Rough figures, taken from calculations and perturbed at random

{"formula": "4H-SiC", "sg": "P63mc", "case": "As on Si's site next to P on Si's site", "xc": "approximate HSE06", "binding energy of the complex (EF at the VBM, positive = bound) [eV]": -0.5}
{"formula": "ferroelectric orthorhombic hafnium oxide", "case": "Al-on-Hf substitution complexed with a Sc-on-Hf substitution (AlHf–ScHf)", "xc": "approximate HSE06", "remark": "the host may rearrange around Al_Hf–Sc_Hf(0)", "(−2/0) charge transition level below the CBM [eV]": 4.28}
{"formula": "wurtzite GaN", "sg": "P63mc", "case": "In on Ga's site next to a vacancy of N", "xc": "approximate HSE06", "binding energy of the complex (EF at the VBM, positive = bound) [eV]": 0.36}
{"formula": "theta-alumina", "case": "Hf-on-Al substitution complexed with a Hf-on-Al substitution (HfAl–HfAl)", "xc": "approximate HSE06", "(+1/+2) charge transition level above the VBM [eV]": 4.68}
{"formula": "ordered Hf0.5Zr0.5O2", "sg": "#7", "case": "W-on-Hf substitution complexed with a H interstitial defect (W(Hf)–H(i)), an ordered alloy", "xc": "approximate HSE06", "remark": "some electrons of W_Hf–H_i(-3) may be the host's own", "binding energy of the complex (W(Hf)^{-2} + H(i)^{-1} ⇌ (W(Hf)-H(i))^{-3}, positive = bound) [eV]": 0.68}